At the ML-r²SCAN+rVV10 level, monolayer arsenene on W(110) shows a Wad (unrelaxed) of 2.21 J/m2.